Estimates for ideal, clean interfaces

ML-estimated r²SCAN+rVV10 gives FeB-type ZrGe (001)/monoclinic Ta6S (001) a work of separation of 3.73 J/m².
ML-estimated r²SCAN+rVV10 gives α-BaCu2Se2 (101)/orthorhombic Ag2BaSnS4 (010) a work of separation of 0.72 J/m².